Approximate values from a learned model for materials that may not exist

At the ML-r2SCAN level, Sr3(PN2)2 (Immm, No. 71) shows a negative of the ratio of the real to the imaginary part of the permittivity at 633 nm of 0.00.
According to ML-r2SCAN, LiSc2BeSbC2 (C2/m, No. 12) has an elastic stiffness C66 of 62.8 GPa.